ML-r2SCAN with hybrid band edges predicts that a-Zr<sub>0.9</sub>Si<sub>0.1</sub>S<sub>2</sub>/Ga<sub>2</sub>AsP (remark: a learned potential made the glass; this method failed a lab check) has an electron barrier height of 0.55 eV. ML-r2SCAN with hybrid band edges predicts that amorphous Y0.8Tm0.2O1.5 on GaN (remark: a learned potential made the glass; this method failed a lab check; 4f levels left out) has an electron barrier height of 1.33 eV.